Surrogate-model predictions

| compound | theory | remark | work of separation [J m⁻²] |
|---|---|---|---|
| Fm-3m TmN(100) grown on Pnna GeAsSe(001) | ML-predicted r2SCAN+rVV10 | - | 0.52 |
| I41md TaAs(103) grown on Pm-3m LaMg(110) | ML-predicted r2SCAN+rVV10 | - | 2.26 |
| Imm2 Cu2SnTe3(010) grown on P63/mmc V2AlC(10-10) | ML-predicted r2SCAN+rVV10 | - | 1.1 |
| P63/mmc Cr2AlC(0001) grown on R3m InSe(0001) | ML-predicted r2SCAN+rVV10 | this method failed a lab check: work of separation | 1.81 |